ZnBeSe₂ [#26]
functional: ML-r2SCAN+rVV10
estimated band gap E_g: 2.96 eV